# Neural-network predictions for materials that may not exist

Q: What does ML-r²SCAN+U give for KBaLaTi2ReO9 (P4mm)?
A: The C44 is 98 GPa.